{"formula": "Cd4Ni3Sn3O12S", "sg": "P-43n", "case": "at 300 K", "xc": "ML-r2SCAN", "frequency below which heat is carried (50%) [cm-1]": 39.8}
{"formula": "Ti2P2O7", "sg": "P2_1/c", "case": "at 300 K", "xc": "ML-r²SCAN+U", "frequency below which heat is carried (50%) [cm-1]": 75.8}
{"formula": "La2FeTaO7", "sg": "Imma", "case": "at 300 K", "xc": "ML-r²SCAN+U", "frequency below which heat is carried (50%) [cm-1]": 63.6}
{"formula": "BaZnSiW3O13", "sg": "P-31c", "case": "at 300 K", "xc": "ML-r2SCAN", "frequency below which heat is carried (50%) [cm-1]": 48.3}
{"formula": "Al4Tl2Se6S3", "sg": "P213", "case": "at 300 K", "xc": "ML-r²SCAN+rVV10", "frequency below which heat is carried (50%) [cm-1]": 19.6}
{"formula": "ZrVO4", "sg": "Pmn2_1", "case": "at 300 K", "xc": "ML-r²SCAN+U", "frequency below which heat is carried (50%) [cm-1]": 80.6}
{"formula": "ZnGaAlTe4", "sg": "I-4", "case": "at 300 K", "xc": "ML-r²SCAN+rVV10", "frequency below which heat is carried (50%) [cm-1]": 34.1}
{"formula": "AgCu2F5", "sg": "Cmcm", "case": "at 300 K", "xc": "ML-r2SCAN", "frequency below which heat is carried (50%) [cm-1]": 48.7}
{"formula": "BaAu2SnO4", "sg": "I222", "case": "at 300 K", "xc": "ML-r²SCAN+rVV10", "frequency below which heat is carried (50%) [cm-1]": 36.1}
{"formula": "Y3AgSiSe7", "sg": "P6_3", "case": "at 300 K", "xc": "ML-r2SCAN", "frequency below which heat is carried (50%) [cm-1]": 34.1}
{"formula": "ZnMgSe3", "sg": "Pnma", "case": "at 300 K", "xc": "ML-r²SCAN+rVV10", "frequency below which heat is carried (50%) [cm-1]": 38.9}
{"formula": "CaFeVO5", "sg": "Amm2", "case": "at 300 K", "xc": "ML-r²SCAN+U", "frequency below which heat is carried (50%) [cm-1]": 67.3}
{"formula": "BaBi3O4SeI", "sg": "Pmn2_1", "case": "at 300 K", "xc": "ML-r2SCAN", "frequency below which heat is carried (50%) [cm-1]": 40.5}
{"formula": "BeZrTe3", "sg": "Cmce", "case": "at 300 K", "xc": "ML-r²SCAN+rVV10", "frequency below which heat is carried (50%) [cm-1]": 36.8}
{"formula": "HgCd4Se5", "sg": "R3m", "case": "at 300 K", "xc": "ML-r²SCAN+rVV10", "frequency below which heat is carried (50%) [cm-1]": 40.5}
{"formula": "Ti2AlBSb2O12", "sg": "P-1", "case": "at 300 K", "xc": "ML-r2SCAN", "frequency below which heat is carried (50%) [cm-1]": 86.5}